Q: What does ML-HSE06 hybrid DFT give for a substitutional nickel impurity at the indium site in calcium indate [Fd-3m, No. 227] (remark: further charges may be stable)?
A: The (-1/0) acceptor level above the valence band is 1.76 eV.

Q: What does ML-r2SCAN with HSE06 band edges give for interstitial O in Ba3GeO [Pnma] (remark: further charges may be stable)?
A: The (-1/0) acceptor level above the valence band is 0.25 eV.

Task: estimate the ML-HSE06 hybrid DFT result for a substitutional nitrogen impurity at the sulfur site in germanium disulfide [I-42d, No. 122] (remark: further charges may be stable).
Answer: (-1/0) acceptor level above the valence band 1.17 eV

Q: What does ML-HSE06 hybrid DFT give for a substitutional nitrogen impurity at the oxygen site in ordered Sn0.5Ge0.5O2 [I41md, No. 109] (remark: further charges may be stable)?
A: The (-1/0) acceptor level above the valence band is 2.20 eV.

Q: What does ML-HSE06 hybrid DFT give for a sulfur self-interstitial in CaO5S2 [P21/c, No. 14] (remark: further charges may be stable)?
A: The (-1/0) acceptor level above the valence band is 3.58 eV.

Q: What does ML-r2SCAN+rVV10 with HSE06 band edges give for a substitutional magnesium impurity at the indium site in AsCdInS [R3m, No. 160] (remark: further charges may be stable)?
A: The (-1/0) acceptor level above the valence band is 0.02 eV.

Task: estimate the ML-r2SCAN+rVV10 with HSE06 band edges result for Ta on In's site in Na3Tm2InSe6 [C2/m] (remark: further charges may be stable; 4f levels left out).
Answer: (-1/0) acceptor level above the valence band 2.16 eV

Task: estimate the ML-HSE06 hybrid DFT result for a substitutional antimony impurity at the selenium site in P6Rb4Se18Th2 [P-1, No. 2] (remark: further charges may be stable).
Answer: (-1/0) acceptor level above the valence band 1.25 eV

Q: What does ML-r2SCAN with HSE06 band edges give for an oxygen self-interstitial in Mo2O8RbSc [P-3m1, No. 164] (remark: further charges may be stable)?
A: The (-1/0) acceptor level above the valence band is 3.37 eV.

Q: What does ML-HSE06 hybrid DFT give for La on Sn's site in Sn3N4 [Fd-3m] (remark: further charges may be stable)?
A: The (-1/0) acceptor level above the valence band is 0.32 eV.

Task: estimate the ML-r2SCAN with HSE06 band edges result for Li on Sr's site in SrBaMgP2 [Cmc21] (remark: further charges may be stable).
Answer: (-1/0) acceptor level above the valence band 0.17 eV

Task: estimate the ML-DD-RSH-CAM result for a substitutional nitrogen impurity at the oxygen site in LuO4Y [Cm, No. 8] (remark: further charges may be stable).
Answer: (-1/0) acceptor level above the valence band 3.82 eV

Task: estimate the ML-HSE06 hybrid DFT result for Cl on S's site in ZrP2S6 [P42/m] (remark: further charges may be stable).
Answer: (-1/0) acceptor level above the valence band 1.70 eV

Task: estimate the ML-HSE06 hybrid DFT result for a substitutional germanium impurity at the antimony site in PdSbSc [F-43m, No. 216] (remark: further charges may be stable).
Answer: (-1/0) acceptor level above the valence band 0.01 eV

Task: estimate the ML-r2SCAN+rVV10 with HSE06 band edges result for a substitutional carbon impurity at the phosphorus site in ordered In0.75Al0.25P [I-42m, No. 121] (remark: further charges may be stable).
Answer: (-1/0) acceptor level above the valence band 0.05 eV

Task: estimate the ML-HSE06 hybrid DFT result for N vacancy in C4H4Al2Br6N2 [P21/c] (remark: further charges may be stable).
Answer: (-1/0) acceptor level above the valence band 2.28 eV

Q: What does ML-r2SCAN with HSE06 band edges give for a substitutional magnesium impurity at the aluminum site in aluminum fluoride [Pnma, No. 62] (remark: further charges may be stable)?
A: The (-1/0) acceptor level above the valence band is 3.11 eV.

Q: What does ML-DD-RSH-CAM give for a substitutional fluorine impurity at the oxygen site in C19H20O [Cmc21, No. 36] (remark: further charges may be stable)?
A: The (-1/0) acceptor level above the valence band is 5.41 eV.

Q: What does ML-DD-RSH-CAM give for interstitial H in Tm6UO12 [R-3] (remark: further charges may be stable; 4f levels left out)?
A: The (-1/0) acceptor level above the valence band is 4.43 eV.

Task: estimate the ML-r2SCAN with HSE06 band edges result for interstitial hydrogen in Ag2BaS4Se [P3221, No. 154] (remark: further charges may be stable).
Answer: (-1/0) acceptor level above the valence band 0.86 eV

Q: What does ML-DD-RSH-CAM give for a substitutional iodine impurity at the oxygen site in C15H13ClN2O2S [P-1, No. 2] (remark: further charges may be stable)?
A: The (-1/0) acceptor level above the valence band is 3.89 eV.

Task: estimate the ML-r2SCAN+rVV10 with HSE06 band edges result for a substitutional nitrogen impurity at the selenium site in Cd6Hg3Se13Y2 [Cmc21, No. 36] (remark: further charges may be stable).
Answer: (-1/0) acceptor level above the valence band 0.19 eV

Task: estimate the ML-r2SCAN+rVV10 with HSE06 band edges result for a substitutional gallium impurity at the germanium site in germanium selenide [Pnma, No. 62] (remark: further charges may be stable).
Answer: (-1/0) acceptor level above the valence band 0.47 eV

Q: What does ML-HSE06 hybrid DFT give for interstitial N in Ba2NbN3 [C2/c] (remark: further charges may be stable)?
A: The (-1/0) acceptor level above the valence band is 1.95 eV.